Surrogate-model predictions

Crystal	Functional	Remark	Work of separation [J/m²]
FeRh(111) with a TbZn(100) overlayer	ML-r2SCAN+rVV10	-	3.89
YNbO4(010) with a Bi(01-12) overlayer	ML-r2SCAN+rVV10	this method failed a lab check: work of separation	0.28
NaYS2(10-14) with an InGaO3(0001) overlayer	ML-r2SCAN+rVV10	-	0.68
RbTmO2(10-14) with a Mo5Si3(110) overlayer	ML-r2SCAN+rVV10	this method failed a lab check: work of separation	1.46
ScB2(10-11) with a Ti6O(0001) overlayer	ML-r2SCAN+rVV10	-	3.71
Cmc21 Y3GaO6(110) on Ibam Ba2ZnBi2(011)	ML-r2SCAN+rVV10	-	0.9
Cmcm ZrSi2(021) on Im-3m W(110)	ML-r2SCAN+rVV10	-	4.05
HfMo2(110) with a Ti2AlN(0001) overlayer	ML-r2SCAN+rVV10	-	4.32